Estimates only: a machine-learned model predicted what each named method would give, and no value below is a calculation or measurement. Some random noise has been added.

The table lists the ML-estimated r2SCAN interfacial dopant segregation energy for the In_Si substitutional defect at the interface between CaGe (CrB type) and Si(110) (remark: an idealized interface) as -0.87 eV.
Next is substitutional Al on the Si site sitting between the ScPd₃ film and the Si(111) surface (remark: an idealized interface), where ML-estimated r2SCAN puts the solute segregation energy (energy with the dopant at its preferred interface site less that with it in the semiconductor) at -1.3 eV.
The ML-estimated r2SCAN result for the bulk-to-interface segregation energy of Zn (hcp) on Si(111) with Mg at a site normally held by Si at the interface (remark: an idealized interface) is -1.73 eV.
Estimated binding energy (positive if they attract) (between neutral defects) for Be on Si's site next to Re on Si's site in zinc-blende SiGe (F-43m, an ordered alloy) (ML-estimated HSE06): 0.5 eV.
For a vacancy with one Bi and one P on neighbouring lattice sites in diamond-cubic germanium (remark: all defects neutral), the ML-estimated HSE06 total vacancy-dopant binding energy is about 3.39 eV.
Q: What is the ML-estimated r2SCAN+rVV10 relaxed separation energy per unit area for the Ru(0001)-on-Ni₂B(101) interface carrying H at 1/3 monolayer coverage (remark: this method has passed no lab check, and failed one on pairs that react)? A: 4.1 J/m2.
ML-estimated HSE06 E_bind for neutral defects (positive = bound) for a Na–Sb defect pair (Na_i–Sb_Se) in 2H-tungsten(IV) selenide: about 1.7 eV.
Checked the ML-estimated HSE06 binding energy (positive if they attract) (between neutral defects) for the niobium–zirconium complex (Nbᵢ–Zrᵢ) in zinc-blende Si₀.₅Ge₀.₅ (an ordered alloy) and got 1.4 eV.
In ML-estimated r2SCAN, the relaxed separation work associated with the Au(111)/W₂C(111) junction incorporating B at a dose of 3.1e14 cm^-2 (remark: not checked against measurements) is 2.05 J/m2.
We report the ML-estimated r2SCAN+rVV10 work of separation after relaxation for a film of Be(0001) on Mo-terminated MoB₂(0001) with B at a dose of 1.3e15 cm^-2 at the interface (remark: this method has passed no lab check, and failed one on pairs that react) as 3.7 J/m2.
As for a hafnium substitutional on germanium neighboring platinum at an interstitial site in zinc-blende GeSi (ordered alloy), the binding energy (positive if they attract) (between neutral defects) with ML-estimated HSE06 comes out at 2.80 eV.
According to ML-estimated HSE06, the pairing energy for neutral pair from neutral constituents (> 0 is attractive) for the Zr_Si-O_i complex in Si-I equals about 1.4 eV.
For reference, the ML-estimated r2SCAN+rVV10 relaxed interfacial work of separation for the Y(0001)/MgO(001) stack with S at a dose of 4.0e14 cm^-2 between the layers (remark: this method failed a lab check: a work of adhesion's change between two substrates) is about 0.57 J/m2.
ML-estimated r2SCAN+rVV10 predicts the relaxed work of separation for Pt₃Sn(111) on Pd-terminated PdCoO₂(0001) with Cl at 6.7 atoms per nm² trapped beneath the film (remark: this method has passed no lab check, and failed one on pairs that react) to be about 0.75 J/m2.
Applied to the Tl(0001)-on-B-terminated W₂B(001) interface carrying 1/2 ML of C (remark: this method has passed no lab check, and failed one on pairs that react), ML-estimated r2SCAN+rVV10 gives the relaxed separation work (lower of the values for leaving the impurity on the film or on the substrate) as 1.28 J/m2.
We consider the Cu_i defect held at the Se2V complex in Si (remark: all defects neutral), for which the ML-estimated HSE06 interstitial-to-cluster binding energy is 2.9 eV.
